TaNb₂O₆F₃ in Pmm2, No. 25
functional: ML-r2SCAN+rVV10
electron effective mass: 0.70 mₑ

(NAg₄)₃RbSn₄Cl₁₂ in P1, No. 1
functional: ML-G0W0 with spin-orbit coupling
estimated Eg: 2.33 eV

SrCu₃Rh₄O₁₂ in Im3̄, No. 204
functional: ML-r²SCAN
plasma frequency: 1.59 eV

hexagonal Tb(101̄1)/tetragonal MnO₂(100) interface
functional: ML-r2SCAN+rVV10 with HSE06 band edges
remark: this method failed a lab check; 4f levels left out
ΦBn: 0.06 eV

Ba₃Ge₄Se in I4/mcm, No. 140
functional: ML-HSE06
estimated Eg: 0.96 eV

InNbBO₃N in P3, No. 143, neutral vacancy on the Nb sublattice (V_Nb), under niobium-rich conditions
functional: ML-r2SCAN+rVV10
energy of formation: 9.15 eV

largely disordered RuTl/HfO₂ interface
functional: ML-r²SCAN
remark: a learned potential made the glass; this method failed a lab check
metal gate effective work function: 4.17 eV

monoclinic Ga₄GeO₈(201̄)/trigonal GaPO₄(0001) interface
functional: ML-r2SCAN+rVV10
remark: this method failed a lab check
separation work: 1.19 J m⁻²

S-Ga-Ge glass (37 at.% Ga and 13 at.% Ge, balance S)
functional: an ML model of a learned potential
volumetric mass density: 3.59 g/cm^3

Mn₃Ga₂B₅Pt₁₀ in R3m, No. 160
functional: ML-HSE06
estimated Eg: 0.00 eV

silicon aluminum oxide glass (Si₀.₅₆Al₀.₄₄O₁.₇₈)
functional: an ML model of a learned potential
volumetric mass density: 2.42 g/cm^3

zinc aluminum titanium oxide glass (Zn₀.₇₆Al₀.₁₃Ti₀.₁₁O₁.₁₇₅)
functional: ML-r2SCAN+rVV10
remark: a learned potential made the glass
formation energy: -2.05 eV atom⁻¹

Ti₄Co₃Ge₄Ru in I4̄m2, No. 119
functional: ML-r²SCAN
bulk modulus B0: 176 GPa

amorphous Al60Si33Hf7 oxynitride with 50% N
functional: ML-r²SCAN
remark: a learned potential made the glass
static relative permittivity εr: 9.7

amorphous Si50Zr28Co22 oxide
functional: ML-r2SCAN+rVV10
remark: a learned potential made the glass
formation energy: -2.97 eV atom⁻¹

ZrScCrN₃ in R3m, No. 160
functional: ML-r²SCAN
estimated Eg: 0.00 eV